Machine-learning estimates for materials that may not exist (not first-principles results)

amorphous Ta9Te84Se7
functional: ML-r2SCAN+rVV10
remark: a learned potential made the glass
formation energy per atom (E$_{form}$): 0.0 eV/atom

C2 Eu1 Mn1 O6 (R-3, rhombohedral)
functional: ML-r2SCAN+U+rVV10
shear modulus of elasticity: 30 GPa

(101)-oriented C1 Te3 Zr5 surface (Pmm2, orthorhombic)
functional: an ML model of the study of adsorption in HSE06 (starting from r2SCAN+rVV10's structures)
HSE06 adsorption energy of CO: -2.6 eV

Cs4 F2 O1 (Cmmm, orthorhombic)
functional: ML-r2SCAN+rVV10
hole mass: 3.2 mₑ

KCd2GaO4 (I-4)
functional: ML-r²SCAN
hole mass: 2.2 mₑ

ZrNi on InAlAs2(110)
functional: ML-r2SCAN with HSE06 band edges
remark: this method failed a lab check
n-type Schottky barrier: 0.4 eV

Be2 Pt1 Si2 Zn3 (R3m, rhombohedral)
functional: ML-r²SCAN
estimated E$_{g}$: 0.0 eV

Bi2 O6 Sr3 (R-3c, rhombohedral)
functional: ML-r2SCAN+rVV10
incompressibility: 63 GPa

O5 Ti1 W1 (Cmcm, orthorhombic)
functional: ML-r2SCAN+U
incompressibility: 130 GPa

NaSrTa2O6 (P4/mmm), (110) surface
functional: ML-r2SCAN+rVV10
surface energy: 1.5 J m⁻²

Br1 Cl4 F1 U2 (P2$_{1}$/m, monoclinic)
functional: ML-r2SCAN+rVV10
conduction-band effective mass: 4 mₑ

amorphous tellurium germanium silicon zirconium oxide (Ge/(Te+Ge+Si+Zr) = 0.15, Si/(Te+Ge+Si+Zr) = 0.04, Zr/(Te+Ge+Si+Zr) = 0.04)
functional: ML-r2SCAN+rVV10
remark: a learned potential made the glass
Young's modulus E: 49 GPa